amorphous Sr48Si34Al18 oxide by ML-HSE06 (remark: a learned potential made the glass) → predicted gap with tail states 5.16 eV
Sr2Sn3S8 in C2/m by ML-HSE06 → static dielectric constant 11.7
amorphous La62Se31Y7 oxide by an ML model of a learned potential → density 5.37 g/cm³
a-Hf-Ti-Si-O (cation ratio Hf:Ti:Si = 48:47:5) by ML-r²SCAN+rVV10 (remark: a learned potential made the glass) → Young's modulus 131 GPa
Cu2SiO4 in Pnma, (1 1 0) slab, from the bulk band edges by ML-HSE06 → ionization potential 8.24 eV
solid solution of hydrogen in aluminum at a temperature of 900 K by ML-r2SCAN → free energy of segregation to grain boundaries -0.18 eV
LuKO2 in R-3m by ML-r2SCAN → electronic permittivity 3.45
PbTi0.25Ge0.75O3/LaAl0.5Sc0.5O3 heterojunction, coherently strained to (001)-oriented NdGaO3 by an ML model of a dielectric-dependent hybrid + SOC (remark: this method failed a lab check) → electron barrier from the first layer into the second 2.68 eV
Eu5SiO4Cl6 in Pmna, (0 0 1) slab by ML-r2SCAN → surface energy 0.40 J/m²
Ag4RhH4 in R3, (0001) slab by ML-r2SCAN → work function 4.71 eV
LiIn3P2S2 in P-4m2, neutral In vacancy, In-rich by ML-r2SCAN → formation energy 4.20 eV
Sb2S3 in C2/m, (3 1 -2) slab by ML-r²SCAN+rVV10 → ionization potential 5.63 eV
Tl2AgScCl6 in R-3 by ML-HSE06 → predicted band gap 4.47 eV
H in Cu at 900 K by ML-r2SCAN → free energy of segregation to grain boundaries -0.19 eV
film of amorphous Al0.7La0.3O1.5 on MoS2 monolayer by ML-r²SCAN with hybrid band edges (remark: a learned potential made the glass; this method failed a lab check) → electron barrier 3.06 eV
Na4Sn2Si3O12 in R-3c by ML-r2SCAN → mean lattice thermal conductivity with one isotope of each element at 300 K by the Boltzmann equation in r2SCAN 1.64 W/(m K)
SrOsInH2 in P63/mmc, (30-34) slab by ML-r2SCAN → surface energy 0.81 J/m²
Lu(10-10)/NiO(100) interface by ML-r²SCAN+rVV10 with HSE06 band edges (remark: this method failed a lab check) → electron barrier 2.19 eV
Hf3Au on amorphous HfO2 by ML-r2SCAN (remark: a learned potential made the glass; this method failed a lab check) → effective work function 3.49 eV
UZnB2O7 in C2/m by ML-r2SCAN → electronic permittivity 3.67
FrCdFe3O6 in Pca21 by ML-r²SCAN+U → predicted band gap 2.75 eV
monolayer WS2 on PdBi2 by ML-r²SCAN+rVV10 with HSE06 band edges (remark: this method failed a lab check) → electron barrier 0.34 eV
Al, Ga in dilute solid solution by ML-r2SCAN → heat of solution from its element 0.30 eV
C8H18MnN16S6 in P-1 by ML-HSE06 → predicted band gap 2.92 eV